Estimated by a model fitted to DFT

1. bixbyite In2O3 (Ia-3), nearest-neighbor pair of an extra, interstitial Mn atom and substitutional Si on the In sublattice: ML-estimated HSE06 binding energy (positive if they attract) (Si_In(+1) + Mn_i(+2) → Si_In–Mn_i(+3)) 0.2 eV
2. ZrSiO4 (I41/amd), interstitial K directly beside Li on the Si sublattice: surrogate HSE06 binding energy for E_F pinned at mid-gap 1.92 eV
3. 3C-SiC, single Mg atom replacing Si as a nearest neighbour of Zr substituting for Si: surrogate HSE06 binding energy of the neutral pair 0.04 eV
4. molybdenite (MoS2) (P63/mmc), Cl on the S site paired with F replacing a S atom: ML-estimated HSE06 defect-pair binding energy for Cl_S(+1) + F_S(0) → Cl_S–F_S(+1) 0.22 eV
5. cubic diamond (C), substitutional Ga on the C site with interstitial Be as its nearest neighbour: ML-estimated HSE06 binding energy (positive if they attract) (Fermi level at mid-gap) 1.51 eV
6. crystalline InGaZnO4, with Ga and Zn ordered in rows, Nb_Zn-Re_In pair: surrogate HSE06 (remark: shallow levels aren't counted) +3/+2 level, VBM-referenced 2.31 eV
7. Al2O3 (R-3c), Br in interstitial configuration, q = +3, corundum: estimated r2SCAN energy barrier for diffusion (excluding formation) 2.73 eV
8. rutile GeO2, complex of a Ca atom occupying a Ge site and Si replacing a Ge atom: ML-estimated HSE06 (remark: shallow levels aren't counted) transition level above valence band (-1/-2) 1.44 eV
9. low quartz (SiO2), P on the Si site next to interstitial Cu: ML-predicted HSE06 binding energy, neutral complex from neutral partners 3.88 eV
10. tungstenite (WS2) (P63/mmc), substitutional Ti on the W site with a vacancy on the S sublattice as its nearest neighbour: estimated HSE06 (remark: shallow levels aren't counted) transition level for 0/-1 relative to the VBM 0.18 eV
11. beta-Ga2O3, Fe_Ga-Si_Ga pair: estimated HSE06 (remark: shallow levels aren't counted) transition level above valence band (+1/0) 3.34 eV
12. zinc-blende ZnSe (F-43m), Be substituting for Zn in the first coordination shell of one Ti atom in place of a host Zn atom: ML-estimated HSE06 stabilization energy of the pair in Be_Zn(0) + Ti_Zn(+2) → Be_Zn–Ti_Zn(+2) 0.06 eV
13. wurtzite AlN (P63mc), Sn_Al-Zn_Al pair: ML-predicted HSE06 binding energy (positive if they attract) (Sn_Al(-1) + Zn_Al(-1) → Sn_Al–Zn_Al(-2)) -0.31 eV
14. diamond-cubic Ge (Fd-3m), Cr at an interstitial site directly beside the O_i defect: ML-HSE06 binding energy for E_F pinned at mid-gap 0.55 eV
15. Ir, mobile interstitial He, fcc: surrogate r2SCAN hopping barrier for long-range diffusion 0.37 eV
16. A-type La2O3, C replacing a La atom paired with Sr on the La site: ML-predicted HSE06 binding energy of the pair in charge state +1 0.68 eV
17. β-Si3N4, vacant Si site and Fe at a site normally held by Si on neighbouring sites: ML-predicted HSE06 (remark: shallow levels aren't counted) -1/-2 ionization level above the VBM 1.69 eV
18. In0.5Ga0.5As, with In and Ga in alternate (001) planes (the real alloy is mostly random), substitutional Mn on the In site adjacent to a single Li interstitial: ML-estimated HSE06 binding energy of the 0 complex 0.42 eV
19. sinoite (Si2N2O), Re on Si's site next to Zr on Si's site: ML-predicted HSE06 (remark: shallow levels aren't counted) -1/-2 level below the conduction band minimum 0.63 eV
20. Si (Fd-3m), Pd interstitial carrying total charge +1, diamond-cubic: ML-HSE06 energy barrier for diffusion (excluding formation) 0.29 eV
21. GaP, P-site As with an adjacent P vacancy with charge -1, zinc-blende: ML-predicted r2SCAN activation energy for migration 2.83 eV
22. baddeleyite (ZrO2), boron in place of one zirconium atom next to chlorine substituting for oxygen: surrogate HSE06 stabilization energy of the pair in B_Zr(-2) + Cl_O(0) → B_Zr–Cl_O(-2) 2.09 eV
23. cubic Y2O3 (Ia-3), Ca on Y's site next to interstitial F: ML-HSE06 (remark: shallow levels aren't counted) energy of the 0/-1 transition below the conduction band bottom 4.38 eV
24. Hf0.5Zr0.5O2 in hafnia's polar orthorhombic form, with Hf and Zr in alternate (001) planes, Sc substituting for Zr adjacent to the Se-on-O substitution: estimated HSE06 (remark: shallow levels aren't counted) ε(+3/+1) referenced to the valence band edge 1.44 eV
25. zinc-blende CdTe, Pt(i) carrying total charge 0: ML-predicted HSE06 long-range migration barrier 0.7 eV
26. HfO2, interstitial Ti atoms [+1], polar orthorhombic: ML-r2SCAN kinetic barrier to long-range diffusion 2.71 eV
27. HfSiO4 (I41/amd), diffusing Ta interstitials with charge 0, zircon-type: ML-r2SCAN migration energy 0.66 eV
28. MgO (Fm-3m), 1NN complex of interstitial Cu with interstitial H: ML-estimated HSE06 binding energy (positive if they attract) (Cu_i(+1) + H_i(+1) → Cu_i–H_i(+2)) -0.03 eV
29. rhombohedral LaAlO3 (R-3c), first-neighbour pair formed by the La interstitial and one F atom in an interstitial position: ML-predicted HSE06 (remark: shallow levels aren't counted) +3/+2 level below the conduction band minimum 4.89 eV
30. zinc-blende GaAs, O on As's site next to interstitial Be: ML-predicted HSE06 binding energy evaluated at the conduction band's bottom 1.3 eV
31. ceria (CeO2) (Fm-3m), Ge_Ce-H_i complex: surrogate HSE06 (remark: shallow levels aren't counted) ε(+1/-1) − E_V 2.89 eV
32. SiGe, ordered as zinc blende (the real alloy is random), first-neighbour pair formed by one Li atom in place of a host Si atom and one Sb atom in place of a host Si atom: estimated HSE06 equilibrium binding energy at the conduction band's bottom 0.84 eV